Estimates for ideal, clean interfaces

Ti5Al2C3(0001) (R-3m)/LaCuO3(11-20) (R-3c) stack by ML-r²SCAN+rVV10 => interface separation energy 7.27 J m⁻²
Hf(0001) (P6_3/mmc)/LaCrO3(001) (Pnma) stack by ML-r²SCAN+rVV10 (remark: this method failed a lab check: work of separation) => interface separation energy 3.87 J m⁻²
P-3m1 PtSe2(0001) on P21/c MoO2(10-1) by ML-r²SCAN+rVV10 => interface separation energy 0.29 J m⁻²
Hf3Te2(001) (I4/mmm)/CaHBr(001) (P4/nmm) stack by ML-r²SCAN+rVV10 (remark: this method failed a lab check: work of separation) => interface separation energy 0.3 J m⁻²
SrGa4(101) (I4/mmm)/Ga(100) (Cmce) stack by ML-r²SCAN+rVV10 => interface separation energy 1.34 J m⁻²
Ni3C(10-14) (R-3c)/FePt(101) (P4/mmm) stack by ML-r²SCAN+rVV10 => interface separation energy 3.79 J m⁻²
Ti2AlC(0001) (P6_3/mmc)/Ni3Sn4(001) (C2/m) stack by ML-r²SCAN+rVV10 => interface separation energy 3.71 J m⁻²
Mo(100) (Im-3m)/LaAsTe(001) (Pnma) stack by ML-r²SCAN+rVV10 (remark: this method failed a lab check: work of separation) => interface separation energy 2.21 J m⁻²
Tl2PtCl6(100) (Fm-3m)/HgCdO2(11-1) (C2/m) stack by ML-r²SCAN+rVV10 => interface separation energy 0.43 J m⁻²
HoS(100) (Fm-3m)/KSmS2(10-14) (R-3m) stack by ML-r²SCAN+rVV10 (remark: this method failed a lab check: work of separation) => interface separation energy 0.76 J m⁻²
WN(10-10) (P-6m2)/CdSiAs2(110) (I-42d) stack by ML-r²SCAN+rVV10 (remark: this method failed a lab check: work of separation) => interface separation energy 0.4 J m⁻²
Pnma NiGe(101) on Fm-3m PrH2(111) by ML-r²SCAN+rVV10 => interface separation energy 2.14 J m⁻²
Al(111) (Fm-3m)/ZrSi(001) (Cmcm) stack by ML-r²SCAN+rVV10 => interface separation energy 2.41 J m⁻²
Cmcm Sr2Ta2O7(010) on P213 OsSi(110) by ML-r²SCAN+rVV10 => interface separation energy 0.92 J m⁻²
Pt2Te3(0001) (R-3m)/Ru(10-10) (P6_3/mmc) stack by ML-r²SCAN+rVV10 => interface separation energy 2.16 J m⁻²
InS(010) (Pnnm)/Si3N4(10-10) (P6_3/m) stack by ML-r²SCAN+rVV10 => interface separation energy 1.39 J m⁻²
P4/mmm CoPt(001) on R-3m KPrO2(10-14) by ML-r²SCAN+rVV10 (remark: this method failed a lab check: work of separation) => interface separation energy 1.14 J m⁻²
Pt(001) on HfSiO4(101) (zircon structure) by ML-r²SCAN+rVV10 (remark: this method failed a lab check: a work of adhesion's change between two substrates) => work of interfacial separation per unit area 1.49 J m⁻²
Ti-ended Ti3AlC2(0001) (312 MAX type)–NiAl(110) interface by ML-r²SCAN+rVV10 (remark: this method has passed no lab check, and failed one on pairs that react) => work of interfacial separation per unit area 4.08 J m⁻²
Pb(100) (Fm-3m)/Co2Si(101) (Pnma) stack by ML-r²SCAN+rVV10 => interface separation energy 2.33 J m⁻²
Cu(100) (Fm-3m)/Ho2O2Se(01-11) (P-3m1) stack by ML-r²SCAN+rVV10 (remark: this method failed a lab check: work of separation) => interface separation energy 1.35 J m⁻²
Pm-3m LiTl(110) on Im-3m W(111) by ML-r²SCAN+rVV10 => interface separation energy 2.46 J m⁻²
Sb(0001) (R-3m)/Ca2Si(100) (Pnma) stack by ML-r²SCAN+rVV10 (remark: this method failed a lab check: work of separation) => interface separation energy 0.68 J m⁻²
RuAl(111) (Pm-3m)/PtCoO2(0001) (R-3m) stack by ML-r²SCAN+rVV10 => interface separation energy 5.73 J m⁻²